Properties predicted by machine learning for known or invented materials.

Q: What does ML-DFT-r2SCAN give for Fe6Cu4Ni5Ir15Au10 in P3m1?
A: The optical dielectric constant (imaginary part, 633 nm) is 27.

Q: What does ML-r²SCAN+rVV10 give for Ni2SiIr3 in Imm2?
A: The optical dielectric constant (imaginary part, 633 nm) is 29.